Rough figures, taken from calculations and perturbed at random.

In the case of P63/mmc Al5C3N(0001) on I-42d SiO2(110), the conduction-band offset (film minus the substrate) from approximate r2SCAN+rVV10 with HSE06 band edges is -2.2 eV.
The approximate r2SCAN+rVV10 with HSE06 band edges prediction for the conduction-band offset (film minus the substrate) of MgSe2(110) on CuScS2(11-20) is -0.06 eV.
[approximate r2SCAN+rVV10 with HSE06 band edges] The conduction-band offset (film minus the substrate) for SrSe(100) on Zn2SnO4(001) [spinel (100)] is about 2.04 eV.
Going by approximate r2SCAN+rVV10 with HSE06 band edges, the conduction-band offset (film minus the substrate) for ZnGa2O4(100) on FeSe2(101) should be -0.75 eV.
